- tetragonal GaAlP2 in No. 115, Ge incorporated on the Ga sublattice, in the growth that favours it most: ML-r²SCAN with HSE06 band edges (remark: further charges may be stable) formation energy for E_F in the middle of the band gap 0.1 eV
- monoclinic C13H12O5 in No. 4, Mg interstitial defect: an ML model of the study of a defect (r²SCAN, against HSE06's band edges) (remark: further charges may be stable) defect formation energy for a midgap Fermi level, minimized over the allowed atomic chemical potentials 3.3 eV
- tetragonal KAl2PSe2 in No. 115, Br incorporated on the Se sublattice: an ML model of the study of a defect (r²SCAN, against HSE06's band edges) (remark: further charges may be stable) defect formation energy for a midgap Fermi level, minimized over the allowed atomic chemical potentials 0.4 eV
- monoclinic Tl3BSe3 in No. 11, Tl on the Se site, in the growth that favours it most: ML-r²SCAN+rVV10 with HSE06 band edges (remark: further charges may be stable) formation energy for E_F in the middle of the band gap 2.3 eV
- CaAgSiS3 in P21/m, Ca vacancy, in the growth that favours it most: ML-r²SCAN with HSE06 band edges (remark: further charges may be stable) formation energy for E_F in the middle of the band gap -0.2 eV
- tetragonal CdZnTe2 in No. 122, N incorporated on the Te sublattice, in the growth that favours it most: ML-r²SCAN+rVV10 with HSE06 band edges (remark: further charges may be stable) formation energy for E_F in the middle of the band gap 2.1 eV
- monoclinic Li2Ca6Si4O15 in No. 13, Si-site vacancy, in the growth that favours it most: ML-r²SCAN with HSE06 band edges (remark: further charges may be stable) formation energy for E_F in the middle of the band gap 2.7 eV
- monoclinic Ga2O3 in No. 12, Co incorporated on the Ga sublattice: an ML model of the study of a defect (r²SCAN, against HSE06's band edges) (remark: further charges may be stable) defect formation energy for a midgap Fermi level, minimized over the allowed atomic chemical potentials 0.4 eV
- SrTe in Fm-3m, Te vacancy, in the growth that favours it most: ML-r²SCAN+rVV10 with HSE06 band edges (remark: further charges may be stable) formation energy for E_F in the middle of the band gap -0.2 eV
- triclinic Ba2V2O7 in No. 2, Pm incorporated on the vanadium sublattice: an ML model of the study of a defect (r²SCAN, against HSE06's band edges, with one trapped carrier's self-interaction removed) (remark: further charges may be stable) defect formation energy for a midgap Fermi level, minimized over the allowed atomic chemical potentials 3.5 eV
- trigonal Rb14Cd2O9 in No. 147, interstitial O, in the growth that favours it most: ML-r²SCAN with HSE06 band edges (remark: further charges may be stable) formation energy for E_F in the middle of the band gap 0.6 eV
- tetragonal InGaSb2 in No. 115, H interstitial defect: an ML model of the study of a defect (r²SCAN+rVV10, against HSE06's band edges) (remark: further charges may be stable) defect formation energy for a midgap Fermi level, minimized over the allowed atomic chemical potentials 1.8 eV
- cubic Hg3CdTe4 in No. 215, Ga interstitial defect: an ML model of the study of a defect (r²SCAN+rVV10, against HSE06's band edges) (remark: further charges may be stable) defect formation energy for a midgap Fermi level, minimized over the allowed atomic chemical potentials 0.7 eV
- orthorhombic CdBeS2 in No. 33, In incorporated on the Cd sublattice, in the growth that favours it most: ML-r²SCAN with HSE06 band edges (remark: further charges may be stable) formation energy for E_F in the middle of the band gap 0.1 eV
- rhombohedral Ba6SrZr(BO3)6 in No. 148, Na incorporated on the Sr sublattice, in the growth that favours it most: ML-r²SCAN with HSE06 band edges (remark: further charges may be stable) formation energy for E_F in the middle of the band gap -0.4 eV
- orthorhombic Ba3AlP3 in No. 64, Fe incorporated on the Al sublattice, in the growth that favours it most: ML-r²SCAN+rVV10 with HSE06 band edges (remark: further charges may be stable) formation energy for E_F in the middle of the band gap 0.5 eV